Machine-learning estimates for materials that may not exist (not calculations).

When the (21-31) surface of Ca2Nb15Al2 [R-3m] is calculated with ML-DFT (r2SCAN), the surface energy is 1.8 J/m2.